Estimated by a model fitted to DFT

estimated r²SCAN+rVV10 gives cubic LuPd (100) on cubic CdTe (100) (remark: this method failed a lab check: work of separation) a work of separation of 2 J/m².
estimated r²SCAN+rVV10 predicts that cubic Pd (100) on cubic DyH₂ (111) has a work of separation of 3.3 J/m².
estimated r²SCAN+rVV10 gives Pm-3m LiTl(111) on Fm-3m Pd(100) a work of separation of 3 J/m².
estimated r²SCAN+rVV10 predicts that Pm-3m ThRh3(111) on P4/nmm NdOBr(001) (remark: this method failed a lab check: work of separation) has a work of separation of 0.6 J/m².
estimated r²SCAN+rVV10 gives cubic VTc (110) on cubic Ca₂Ta₂O₇ (110) (remark: this method failed a lab check: work of separation) a work of separation of 1 J/m².
estimated r²SCAN+rVV10 gives tetragonal CuAl₂ (110) on hexagonal VB₂ (101̄1) a work of separation of 2.3 J/m².
estimated r²SCAN+rVV10 predicts that tetragonal CuInS₂ (110) on monoclinic HfSe₃ (001) has a work of separation of 0.4 J/m².
estimated r²SCAN+rVV10 predicts that F-43m BAs(110) on P4/mbm KAlF4(001) has a work of separation of 0.1 J/m².